Values estimated by a neural network for possibly hypothetical materials (not first-principles results).

an ML model of a dielectric-dependent hybrid+SOC run on β-(Al0.375Ga0.625)2O3/β-(Al0.75In0.25)2O3 heterostructure (substrate: β-Al0.5Ga1.5O3(001)) (remark: this method failed a lab check) finished: CBO (second layer − the first layer) = 0.12 eV